Every entry in this file is a machine-learned estimate of what the listed functional would return, not a calculated or measured result. Some random noise has been added.

Within the ML-predicted DFT-HSE06 approximation, the cluster binding energy (isolated neutral vacancy and dopants minus the neutral cluster) for the vacancy-dopant cluster Se2SnV in Si takes the value about 6.2 eV.
Note that the ML-predicted DFT-HSE06 binding energy E_b (isolated defects minus complex) for neutral pair from neutral constituents for Na on Ti's site next to interstitial Zn in tetragonal SrTiO3 (I4/mcm) is 4.86 eV.
The ML-predicted r²SCAN+rVV10 number for the relaxed separation work (lower of the values for leaving the impurity on the film or on the substrate) of the Au(001)/MgO(001) (rock salt type) stack with 1.3e15 S atoms per square centimetre between the layers (remark: this method failed a lab check: a work of adhesion's change between two substrates) is 0.6 J/m².
Result for the complex formed by a substitutional Ba atom and a substitutional N atom in silicon, ML-predicted DFT-HSE06 level, pair binding energy for neutral defects (> 0 is attractive): about 3.0 eV.
In this work, the relaxed adhesion energy (work per area to split the interface, minimized over which surface keeps the impurity) for the W(110)/WSi2(101) (molybdenum disilicide type) interface with 1.4e15 Mn atoms per square centimetre (remark: not checked against measurements) at the ML-predicted DFT-r2SCAN level is 4.87 J/m².
The ML-predicted DFT-HSE06 functional places the pairing energy (positive means attraction) for neutral defects for Pd on Si's site next to interstitial B in zinc-blende SiGe (F-43m, an ordered alloy) at 3.68 eV.
At the ML-predicted DFT-HSE06 level, the binding energy (positive if they attract) (between neutral defects) for the complex formed by a nickel atom occupying a molybdenum lattice site and vanadium in an interstitial position in 2H-MoS2 (No. 194) is 4.5 eV.
Next is the silicon–sodium complex (Si_{O}–Na_{Cu}) in cuprite copper(I) oxide, where ML-predicted DFT-HSE06 puts the binding energy of the complex (neutral pair from neutral constituents, energy cost of separating the pair) at about -0.88 eV.
